{"formula": "Na3 O4 Ta1", "sg": "C2/m", "xc": "ML-r²SCAN", "ε∞ (r2SCAN)": 3.16}
{"formula": "Co2 Nb1 Sb2 Sc1(230) slab", "sg": "Pmn21", "case": "from the bulk band edges", "xc": "ML-r2SCAN+rVV10", "valence band maximum below the vacuum level [eV]": 4.37}
{"formula": "Mg1 O2 Rb2(011) slab", "sg": "Pbcn", "xc": "ML-r2SCAN+rVV10", "valence band maximum below the vacuum level [eV]": 2.27}
{"formula": "a-Si15.7Zr13.3Ga5.1O65.8", "xc": "ML-r2SCAN with HSE06's shift", "remark": "a learned potential made the glass; this method failed a lab check", "estimated optical band gap Eg from the Tauc plot [eV]": 5.59}